Machine-learning estimates, not calculations

According to ML-predicted DFT (r2SCAN), Mo migration by the interstitial mechanism in Sc2O3 [Ia-3] (bixbyite, charge +3) has a migration barrier of 2.25 eV. At the ML-estimated hybrid DFT (HSE06) level, migration of the Br interstitial in zircon-type ZrSiO4 [I4_1/amd] (charge state -1) shows a migration barrier of 0.15 eV.